Surrogate-model predictions

Within ML-predicted r²SCAN+rVV10, I4/m Ti5Te4(100) on P-421c Pd4Se(100) is found to have a work of separation of 2 J/m². Within ML-predicted r²SCAN+rVV10, the cubic ScNiSb(110)/orthorhombic GeSe(001) interface is found to have a work of separation of 1.4 J/m².